# ML estimates

La3Zn2Si3 [#63], neutral La vacancy, in the lanthanum-rich limit / ML-r²SCAN / energy of formation: 3.1 eV
dibarium ferrite (Ba2Fe2O5) [#62], neutral O vacancy, in the oxygen-rich limit / ML-r2SCAN+U / energy of formation: 3.9 eV
BiTiS3 [#62], neutral Bi vacancy, in the bismuth-rich limit / ML-r2SCAN+rVV10 / energy of formation: 1.2 eV
Y3TiVSi12W6 [Cmce], neutral Y vacancy, Y-rich / ML-r²SCAN / energy of formation: 3.7 eV
Dy2TeS2 [Pnma], neutral S vacancy, S-rich / ML-r²SCAN / energy of formation: 3.7 eV
FeNi5Ge3 [#62], neutral Ni vacancy, in the nickel-rich limit / ML-r²SCAN / energy of formation: 0.5 eV
La6Ir2Ag [#71], neutral La vacancy, in the lanthanum-rich limit / ML-r²SCAN / energy of formation: 1.6 eV
CsZn4(BO3)3 [#13], neutral Cs vacancy, in the cesium-rich limit / ML-r²SCAN / energy of formation: 5.2 eV